Machine-learning estimates, not calculations

A strontium substitutional on gallium complexed with the sodium interstitial in GaAs was studied in estimated HSE06 hybrid DFT, where its pairing energy (neutral pair from neutral constituents, isolated defects minus complex) equals 1.75 eV.

The carbon interstitial complexed with the nickel interstitial in Si was studied in surrogate HSE06 hybrid DFT, where its pairing energy (Cᵢ (q = 0) + Niᵢ (q = 0) ⇌ (Cᵢ-Niᵢ) (q = 0), isolated defects minus complex) equals 0.88 eV.

Ge on Sn's site next to In on Sn's site in alpha-SnO (P4/nmm) was studied in ML-estimated HSE06 hybrid DFT, where its pairing energy (neutral pair from neutral constituents, isolated defects minus complex) equals 0.09 eV.

A sodium substitutional on indium complexed with a native indium interstitial in bixbyite In₂O₃ was studied in ML-estimated HSE06 hybrid DFT, where its pairing energy (Na_In (q = -2) + Inᵢ (q = +3) ⇌ (Na_In-Inᵢ) (q = +1), isolated defects minus complex) equals 4 eV.

Diffusion of interstitial yttrium in β-Si₃N₄ (No. 176) (q = +3) was studied in ML-r2SCAN meta-GGA, where its migration barrier equals 0.26 eV.

Cr migration by the interstitial mechanism in BN (P63/mmc) (hexagonal, charge 0) was studied in ML-estimated r2SCAN meta-GGA, where its migration barrier equals 0.24 eV.

Within ML-predicted HSE06 hybrid DFT, an aluminum substitutional on calcium complexed with a lanthanum substitutional on calcium in CaF₂ (No. 225) (remark: shallow levels aren't counted) is found to have a transition level (+2/0) above Ev of 8.08 eV.

A tungsten substitutional on silicon complexed with the lithium interstitial in 4H-SiC (No. 186) was studied in surrogate HSE06 hybrid DFT (remark: shallow levels aren't counted), where its triple donor level (+3/+2) above Ev equals 0.65 eV.

Within ML-estimated HSE06 hybrid DFT, a cadmium substitutional on gallium complexed with a sulfur substitutional on oxygen in InGaZnO₄ (No. 10) (atomically ordered alloy) is found to have a pairing energy (Cd_Ga (q = -1) + S_O (q = +4) ⇌ (Cd_Ga-S_O) (q = +3), isolated defects minus complex) of 2.16 eV.

Within estimated HSE06 hybrid DFT, a titanium substitutional on gallium complexed with a tungsten substitutional on gallium in beta-Ga₂O₃ (No. 12) is found to have a pairing energy (Fermi level at the host's own trapped hole's level, isolated defects minus complex) of -0.96 eV.

Within estimated HSE06 hybrid DFT, an oxygen monovacancy complexed with the beryllium interstitial in antiferrodistortive SrTiO₃ is found to have a pairing energy (V_O (q = +2) + Beᵢ (q = +2) ⇌ (V_O-Beᵢ) (q = +4), isolated defects minus complex) of -0.08 eV.

A hafnium monovacancy complexed with the potassium interstitial in monoclinic HfO₂ was studied in ML-predicted HSE06 hybrid DFT (remark: shallow levels aren't counted), where its double donor level (+2/+1) below Ec equals 5.38 eV.